compound & symmetry & method & width of hyperbolic range [eV] \\
\hline
Ba₁₆Ca₃MgTi₂ & P31m & ML-r2SCAN & 0.00 \\
BaNiCuAl5 & Imm2 & ML-r2SCAN & 0.00 \\
Y₈As₃S₅ & R3̄m & ML-r2SCAN & 0.00 \\
NiPdN2 & P-3m1 & ML-r2SCAN & 0.00 \\
Ca₃LaGa₂Pd₉Pb & Pnma & ML-r2SCAN & 0.00 \\
Al₂RhAu & P4/mmm & ML-r2SCAN & 0.00 \\
Mg6AlSi & P4/mmm & ML-r2SCAN & 0.00 \\
YSc2O2 & R-3m & ML-r2SCAN & 0.01 \\
ScPd₆In₈ & R3̄ & ML-r2SCAN & 0.00 \\
FeV₄OC₂ & P6̄m2 & ML-r2SCAN & 0.00 \\
ScAgZn & P6̄m2 & ML-r2SCAN & 0.00 \\
Sr2Ni3Rh3C4 & I4/mmm & ML-r2SCAN & 0.00 \\
RhPdZnSc & P4mm & ML-r2SCAN & 0.00 \\
Y₈In₁₀GePt₃ & Pmm2 & ML-r2SCAN & 0.00 \\
BaCu₂MoPd₇ & P6/mmm & ML-r2SCAN & 0.00 \\
Ca₂₅Pd₃Pt₂₀Rh₂ & P4/mmm & ML-r2SCAN & 0.00 \\
Y₁₀Zr₅Sb₉ & P6₃/mcm & ML-r2SCAN & 0.00 \\
RhVGa₂ & P4/mmm & ML-r2SCAN & 0.00 \\
ScTa₂AlB₄ & P6₃/mmc & ML-r2SCAN & 0.00 \\
LaRu2C2 & Fddd & ML-r2SCAN & 0.00 \\
PdIr₃Si₂ & P4̄m2 & ML-r2SCAN & 0.00 \\
GePd₆Si₄ & P6̄m2 & ML-r2SCAN & 0.00 \\
Pd₅Nb₆Rh & Cmmm & ML-r2SCAN & 0.00 \\
Y₄Mg₅Co₂ & P2/m & ML-r2SCAN & 0.00 \\
La₃V₂ & P4/mbm & ML-r2SCAN & 0.00 \\
ScHfRh₄P₂ & Amm2 & ML-r2SCAN & 0.00 \\
NdRe₄Si₂ & Pnnm & ML-r2SCAN & 0.00 \\
Sr₂Zn₇ & R3̄m & ML-r2SCAN & 0.00 \\
La3Ag3Al2 & Cm & ML-r2SCAN & 0.00 \\
SiCo₄Pt & P6/mmm & ML-r2SCAN & 0.00 \\
Y₅AuSn₄ & P4/mmm & ML-r2SCAN & 0.00 \\
GdCoAl₂ & Cmcm & ML-r2SCAN & 0.00 \\